Learned estimates of DFT results for materials that may not exist.

LaMg₄Zr₃Tl₁₆ (F-43m) was studied in ML-r2SCAN, where its interband part of Im ε(ω) at a photon energy of 1.25 eV equals 50.